## Ag1 Ba1 La1 S2 Se1 (Cmcm, orthorhombic)
ML-r2SCAN+rVV10 results
bulk modulus K: 49.6 GPa

## Cd1 Sb2 (Pna2₁, orthorhombic)
ML-DFT-r2SCAN results
bulk modulus K: 37.1 GPa

## Bi1 Ga2 Sb1 (R3̄m, rhombohedral)
ML-r2SCAN+rVV10 results
bulk modulus K: 56 GPa

## ZnSb₂H₁₂C₇O₁₀ (P2₁/m, monoclinic)
ML-DFT-r2SCAN results
bulk modulus K: 18.0 GPa

## Ca1 Ga2 Te4 (I422, tetragonal)
ML-r2SCAN+rVV10 results
bulk modulus K: 31.0 GPa

## Fe5 Ga7 La7 Ni3 (P4̄2m, tetragonal)
ML-DFT-r2SCAN results
bulk modulus K: 64 GPa

## Dy3 La2 Pt4 (P2₁/c, monoclinic)
ML-DFT-r2SCAN results
bulk modulus K: 86 GPa

## Be1 Cu2 Se3 (Imm2, orthorhombic)
ML-r2SCAN+rVV10 results
bulk modulus K: 80 GPa